| formula | symmetry | system | functional | remark | result |
|---|---|---|---|---|---|
| Ba3InSe4Br | #140 | vanadium atom occupying an In lattice site | ML-r²SCAN+rVV10 with HSE06 band edges | further charges may be stable | E(+/0) - E_VBM 1.29 eV |
| Zn2Sb2O7 | #74 | Vac_O^{×}, μ_O at the O-rich limit | ML-DFT-r2SCAN | - | E_form 3.17 eV |